# Estimates from a network trained on simulations for possibly hypothetical materials (not first-principles results)

With ML-r2SCAN+SOC, we obtain for NaBTi2O6 [R3] a VB spin splitting of 1.18 meV.
With ML-r2SCAN+SOC, we obtain for Ag2MgGeS4 [I-4] a VB spin splitting of 8.65 meV.
Calculations on Cs2SnAs2S6 [P-3] with ML-r2SCAN+SOC yield a VB spin splitting of 0.00 meV.
With ML-r2SCAN+SOC, we obtain for SiOS [Ima2] a VB spin splitting of 0.01 meV.
Calculations on Na3Zn4InF12 [Pm] with ML-r2SCAN+SOC yield a VB spin splitting of 0.04 meV.
Calculations on Pb3(IO3)2Br4 [C2/c] with ML-r2SCAN+SOC yield a VB spin splitting of 0.00 meV.
Calculations on CaYVO5 [Pbca] with ML-r2SCAN+SOC yield a VB spin splitting of 0.00 meV.
Calculations on SrSi4(PO4)6 [R-3] with ML-r2SCAN+SOC yield a VB spin splitting of 0.00 meV.
With ML-r2SCAN+SOC, we obtain for Ba4Ta2O9 [P-3m1] a VB spin splitting of 0.00 meV.
With ML-r2SCAN+SOC, we obtain for Ge2H3AgN4 [P2221] a VB spin splitting of 3.42 meV.
Calculations on K2SrCeNb2As2O14 [P-1] with ML-r2SCAN+SOC yield a VB spin splitting of 0.00 meV.
With ML-r2SCAN+SOC, we obtain for C2H11F9O8 [I-4m2] a VB spin splitting of 0.02 meV.
With ML-r2SCAN+SOC, we obtain for SrV2Br4Cl8 [C2] a VB spin splitting of 2.11 meV.
Calculations on Rb3TlNp2S6 [C2/m] with ML-r2SCAN+SOC yield a VB spin splitting of 0.00 meV.
Calculations on Rb2Ba2TeS6 [C2/m] with ML-r2SCAN+SOC yield a VB spin splitting of 0.00 meV.
With ML-r2SCAN+SOC, we obtain for K2Ra2BaO4 [R-3m] a VB spin splitting of 0.00 meV.
With ML-r2SCAN+SOC, we obtain for LaBO3 [R-3c] a VB spin splitting of 0.00 meV.
With ML-r2SCAN+SOC, we obtain for C22H26Br2N2O2 [P-1] a VB spin splitting of 0.00 meV.
Calculations on K3Ac2InSe6 [C2/m] with ML-r2SCAN+SOC yield a VB spin splitting of 0.00 meV.
Calculations on ordered MgGe0.5Sn0.5N2 [Pmn21] with ML-r2SCAN+SOC yield a VB spin splitting of 0.01 meV.
With ML-r2SCAN+SOC, we obtain for GaTeI [P21/c] a VB spin splitting of 0.00 meV.
With ML-r2SCAN+SOC, we obtain for MgHfN2 [Pnma] a VB spin splitting of 0.00 meV.
With ML-r2SCAN+SOC, we obtain for CaNdAgSe3 [P21/m] a VB spin splitting of 0.00 meV.
Calculations on TlSrInCl6 [P312] with ML-r2SCAN+SOC yield a VB spin splitting of 0.00 meV.